Machine-learning estimates for real and hypothetical materials.

Q: What does ML-r2SCAN give for amorphous Si₂₄.₆Sc₁₀.₅O₆₄.₉ (remark: a learned potential made the glass)?
A: The predicted band gap including tail states is 4.3 eV.

Q: What does ML-r²SCAN+D3 give for amorphous arsenic-antimony-tellurium (35 at.% As, 8 at.% Sb and 57 at.% Te) (remark: a learned potential made the glass)?
A: The predicted Eg (without band tails) is 1.0 eV.

Task: estimate the ML-HSE06 result for amorphous germanium-silicon-antimony-selenium (25 at.% Ge, 15 at.% Si, 11 at.% Sb and 49 at.% Se) (remark: a learned potential made the glass).
Answer: predicted Eg (without band tails) 1.9 eV

Task: estimate the ML-r²SCAN+D3 result for amorphous Ge41Sb13Se46 (remark: a learned potential made the glass).
Answer: predicted Eg (without band tails) 1.3 eV

Q: What does ML-r2SCAN give for amorphous Si₂₅.₂Ta₁₀.₃O₄₁.₃N₂₃.₂ (remark: a learned potential made the glass)?
A: The predicted band gap including tail states is 2.4 eV.

Task: estimate the ML-HSE06 result for amorphous germanium-arsenic-selenium (8 at.% Ge, 18 at.% As and 74 at.% Se) (remark: a learned potential made the glass).
Answer: predicted Eg (without band tails) 2.3 eV

Task: estimate the ML-HSE06 result for amorphous Ta₁₈.₈Si₁₂.₅O₆₁.₈N₆.₉ (remark: a learned potential made the glass).
Answer: predicted band gap including tail states 4.0 eV

Q: What does ML-r2SCAN give for amorphous Al80Y20 oxide (remark: a learned potential made the glass)?
A: The predicted band gap including tail states is 4.2 eV.

Task: estimate the ML-HSE06 result for amorphous Si₂₉.₄Al₄.₈O₆₅.₉ (remark: a learned potential made the glass).
Answer: predicted band gap including tail states 6.2 eV

Q: What does ML-r²SCAN+D3 give for amorphous germanium-selenium-sulfur (26 at.% Ge, 31 at.% Se and 43 at.% S) (remark: a learned potential made the glass)?
A: The predicted Eg (without band tails) is 2.1 eV.

Task: estimate the ML-HSE06 result for amorphous Si₂₃.₈Al₆.₄La₃.₉Sr₁.₄O₆₄.₅ (remark: a learned potential made the glass).
Answer: predicted band gap including tail states 5.7 eV

Task: estimate the ML-r2SCAN result for amorphous Sr62Al24La10Si4 oxide (remark: a learned potential made the glass).
Answer: predicted band gap including tail states 3.4 eV

Q: What does ML-r2SCAN give for amorphous Al₁₈.₄Si₁₃.₆Sr₁₁.₈O₃₅.₄N₂₀.₈ (remark: a learned potential made the glass)?
A: The predicted band gap including tail states is 3.0 eV.

Task: estimate the ML-HSE06 result for amorphous Si98Ti2 oxide (remark: a learned potential made the glass).
Answer: predicted band gap including tail states 5.9 eV

Task: estimate the ML-r²SCAN+D3 result for amorphous silicon-arsenic-selenium (8 at.% Si, 18 at.% As and 74 at.% Se) (remark: a learned potential made the glass).
Answer: predicted Eg (without band tails) 1.7 eV

Q: What does ML-r²SCAN+D3 give for amorphous germanium-selenium (51 at.% Ge and 49 at.% Se) (remark: a learned potential made the glass)?
A: The predicted Eg (without band tails) is 1.5 eV.

Task: estimate the ML-HSE06 result for amorphous Si₁₉.₂Y₁₀.₅Ga₆.₅O₆₃.₈ (remark: a learned potential made the glass).
Answer: predicted band gap including tail states 5.5 eV

Task: estimate the ML-HSE06 result for amorphous Ge89Ti11 oxynitride with 18% N (remark: a learned potential made the glass).
Answer: predicted band gap including tail states 3.6 eV

Task: estimate the ML-HSE06 result for amorphous As35Si5Se31Te29 (remark: a learned potential made the glass).
Answer: predicted Eg (without band tails) 1.8 eV

Task: estimate the ML-HSE06 result for amorphous germanium-arsenic-antimony-selenium (14 at.% Ge, 7 at.% As, 32 at.% Sb and 47 at.% Se) (remark: a learned potential made the glass).
Answer: predicted Eg (without band tails) 1.7 eV

Q: What does ML-HSE06 give for amorphous (Si₀.₇₈Ti₀.₂₂)O₂ (remark: a learned potential made the glass)?
A: The predicted band gap including tail states is 5.1 eV.

Q: What does ML-HSE06 give for amorphous Al52Ta48 oxide (remark: a learned potential made the glass)?
A: The predicted band gap including tail states is 4.9 eV.

Q: What does ML-HSE06 give for amorphous Si₂₂.₁Al₁₀Sc₃.₆O₆₄.₄ (remark: a learned potential made the glass)?
A: The predicted band gap including tail states is 5.7 eV.

Q: What does ML-HSE06 give for amorphous arsenic-antimony-tellurium-selenium (48 at.% As, 13 at.% Sb, 19 at.% Te and 20 at.% Se) (remark: a learned potential made the glass)?
A: The predicted Eg (without band tails) is 1.6 eV.

Task: estimate the ML-HSE06 result for amorphous Si51La27Y22 oxide (remark: a learned potential made the glass).
Answer: predicted band gap including tail states 5.7 eV

Q: What does ML-r²SCAN+D3 give for amorphous Si10Ge5Se63S22 (remark: a learned potential made the glass)?
A: The predicted Eg (without band tails) is 1.9 eV.

Q: What does ML-HSE06 give for amorphous As87Mg13 oxynitride with 32% N (remark: a learned potential made the glass)?
A: The predicted band gap including tail states is 3.3 eV.

Q: What does ML-r2SCAN give for amorphous Si₂₃.₉Al₆La₅.₃O₆₄.₈ (remark: a learned potential made the glass)?
A: The predicted band gap including tail states is 4.4 eV.

Task: estimate the ML-HSE06 result for amorphous Y₂₅.₃Sr₁₈.₃O₅₆.₃ (remark: a learned potential made the glass).
Answer: predicted band gap including tail states 4.3 eV

Q: What does ML-HSE06 give for melt-quenched amorphous silicon tantalum yttrium oxynitride (Ta/(Si+Ta+Y) = 0.24, Y/(Si+Ta+Y) = 0.06, N/(N+O) = 0.3) (remark: a learned potential made the glass)?
A: The predicted band gap including tail states is 3.5 eV.

Q: What does ML-HSE06 give for amorphous germanium-silicon-selenium (38 at.% Ge, 13 at.% Si and 49 at.% Se) (remark: a learned potential made the glass)?
A: The predicted Eg (without band tails) is 1.9 eV.

Task: estimate the ML-r²SCAN+D3 result for amorphous As38Sb17Se45 (remark: a learned potential made the glass).
Answer: predicted Eg (without band tails) 1.5 eV